Surrogate-model predictions

ML-predicted HSE06 predicts that interstitial Cr next to interstitial N in zinc-blende SiGe (an ordered alloy) (remark: shallow levels aren't counted) has a E(+1/0) − E_VBM of 0.63 eV.

ML-estimated HSE06 predicts that In on B's site next to interstitial Fe in bulk hexagonal BN (remark: shallow levels aren't counted) has a ε(0/-1) − E_V of 4.48 eV.

ML-HSE06 gives one C atom in an interstitial position paired with substitutional Ca on the Ga site at nearest-neighbour distance in wurtzite GaN (space group P63mc) (remark: shallow levels aren't counted) a position of the 0/-1 level above the VBM of 2.37 eV.

surrogate HSE06 gives a complex of Al occupying one In site and a single Re atom replacing In at nearest-neighbour separation in zinc-blende InP (remark: shallow levels aren't counted) a location of ε(+2/+1) above the valence band edge of 0.59 eV.